Estimated by a model fitted to DFT

* wurtzite ZnO [P63mc], B on Zn's site next to interstitial F: surrogate HSE06 (remark: shallow levels aren't counted) (+/0) defect level above the top of the valence band 0.4 eV
* carbon [Fd-3m], V_C–Ni_i: estimated HSE06 (remark: shallow levels aren't counted) (-/2-) defect level above the top of the valence band 4.8 eV
* c-indium oxide, Ca_In–Cl_O: ML-predicted HSE06 (remark: shallow levels aren't counted) (+/0) defect level above the top of the valence band 0.33 eV
* hafnon (hafnium silicate), C_O–C_Si: estimated HSE06 (remark: shallow levels aren't counted) (6+/4+) defect level above the top of the valence band 1.41 eV